Surrogate-model predictions (not simulated directly).

ML-DD-RSH-CAM run on monoclinic CdC4Br2H4Cl2 [C2/m], Br vacancy (remark: further charges may be stable) finished: (+1/0) CTL above the VBM = 4.0 eV
ML-r²SCAN run on Ba4Cd3SiP10 [P42/nmc] (remark: without LO-TO splitting) finished: highest Γ-point phonon frequency = 489 cm^-1
ML-r2SCAN+rVV10 run on amorphous Ta67Sc22Hf11 oxide (remark: a learned potential made the glass) finished: modulus of elasticity in tension = 105 GPa
an ML model of a dielectric-dependent hybrid + spin-orbit coupling run on NaTaxSb1−xO3 (x = 0.75)/PbTiO3 interface, (001) orientation, at the in-plane lattice constant of SrTiO3 (remark: this method failed a lab check) finished: ΔEv (NaTa0.75Sb0.25O3 relative to PbTiO3) = -1.7 eV
ML-r2SCAN+rVV10 with HSE06 band edges run on ThSe(100)/BaBr2(001) interface (remark: this method failed a lab check) finished: n-type Schottky barrier height = 0.8 eV
ML-r²SCAN run on triclinic Sr5Mg5Cl4O24 [P-1] finished: predicted VBM–CBM gap = 4.5 eV
ML-r²SCAN run on amorphous Fe67Mg21Hf12 (remark: a learned potential made the glass) finished: dens. = 7.2 g/cc
ML-r2SCAN with HSE06 band edges run on Pd5B2/In2AsP(110) metal-semiconductor junction (remark: this method failed a lab check) finished: n-type Schottky barrier height = 0.0 eV
ML-r2SCAN, quasi-harmonic to first order run on CaFeNb2O8 [C2] finished: mean linear thermal expansion coefficient at 300 K from r2SCAN = 9 ppm/K
ML-r²SCAN run on Tl3Cu/a-ZrO2 gate stack (remark: a learned potential made the glass) finished: unrelaxed work of separation = 0.3 J/m2
ML-r²SCAN run on orthorhombic Na2PtSe2 [Cmc2_1], (100) slab finished: specific surface energy = 0.5 J/m2
ML-r2SCAN+rVV10 with HSE06 band edges run on Cd(0001) on BaO-ended BaSnO3(001) (cubic perovskite structure) finished: n-type Schottky barrier height = -0.1 eV
ML-r²SCAN run on monoclinic BaCu2V2Se8 [C2/m] finished: mh* = 1.5 m_0
ML-PBEsol + spin-orbit coupling run on trigonal Mg3Sc3ZnIrRu2 [P-3m1] finished: intrinsic resistivity at 300 K = 29 μΩ cm
ML-r²SCAN run on tetragonal La2CuIrP2N2 [P-4m2] finished: incompressibility = 147 GPa
ML-r²SCAN run on MgAg on O-terminated diamond(110) finished: interface energy = -1.0 J/m2
ML-r2SCAN+U run on orthorhombic CaY2O5 [Cmcm] finished: predicted VBM–CBM gap = 3.8 eV
ML-r²SCAN run on rhombohedral LaPd2Sb [R-3m] finished: predicted VBM–CBM gap = 0.0 eV
ML-HSE06 run on orthorhombic C4H5BK2O7 [P2_12_12_1] finished: predicted VBM–CBM gap = 6.7 eV
ML-r2SCAN+rVV10 run on Al3Sc(111)/TiO2(101) (anatase structure) (remark: this method failed a lab check) finished: interfacial work of separation = 1.2 J/m2
ML-r2SCAN+rVV10 run on Re(0001)/Cs2ZrCl6(111) junction (remark: this method failed a lab check) finished: interfacial work of separation = 0.4 J/m2
ML-HSE06 run on tetragonal Li2Sm2Ti3O10 [I4/mmm] finished: ε∞ = 4.5
an ML model of a learned potential run on amorphous (Al2O3)0.496(Y2O3)0.185(SiO2)0.319 finished: dens. = 3.4 g/cc
ML-r2SCAN+rVV10 run on Np(BH4)4 [P42/nmc] finished: me* = 17 m_0